Estimates, from a fitted model

Columns: ML-estimated c-axis length [Å]; ML-estimated θ_D [kelvin]
P42/n HoV4Ir4 | 5.26 299
hexagonal VAsRh (P-62m) | 3.896 343
hexagonal CeCGa (P6/mmm) | 7.24 331
P321 K2Eu2B2O7 | 8.78 339
tetragonal HoCd6 (P4/nbm) | 4.994 222
rhombohedral Ca7CuIr2O12 (R-3c) | 11.40 385
tetragonal KHo(WO4)2 (I4_1/a) | 12.89 301
P-3 K2BaMg(AsO4)2 | 9.86 384